- amorphous SiO₂ with a largely disordered La overlayer: ML-DFT-r2SCAN (remark: a learned potential made the glass) ideal work of separation with unrelaxed surfaces 3.40 J m-2
- ScPt₂In₂(010) slab in Pmmn, orthorhombic: ML-DFT-r2SCAN WF 4.13 eV
- Au(110)/LaNbO₄(010), fit 2: ML-r2SCAN+rVV10 with HSE06 band edges (remark: this method failed a lab check) φ_Bn 1.59 eV
- non-crystalline HfYAlOx (Hf:Y:Al = 70:20:10): ML-r2SCAN+rVV10 (remark: a learned potential made the glass) formation energy per atom -3.73 eV/atom